Calculated results with some random noise added

According to approximate HSE06 hybrid DFT, a nitrogen-on-oxygen substitution in sapphire (alumina) has an acceptor ionization energy (0/-1) of 3.03 eV.
At the approximate HSE06 hybrid DFT level, a titanium-on-hafnium substitution adjacent to a lutetium-on-hafnium substitution in monoclinic hafnium oxide (P2_1/c) shows a charge-state transition level (-2/-3) under the CBM of 0.55 eV.
At the approximate HSE06 hybrid DFT level, an yttrium-on-zirconium substitution adjacent to a titanium-on-zirconium substitution in m-zirconia shows an Eb (Ti_{Zr}^{0} + Y_{Zr}^{-1} ⇌ (Ti_{Zr}-Y_{Zr})^{-1}, positive if bound) of 0.24 eV.